Machine-learning estimates, not calculations

Crystal & Symmetry & System & Theory & Migration barrier [eV] \\
\hline
Al2O3 & R-3c & Cu migration by the vacancy mechanism, corundum, on Al's site, paired with a vacancy of Al, charge -5 & ML-predicted r²SCAN & 2.24 \\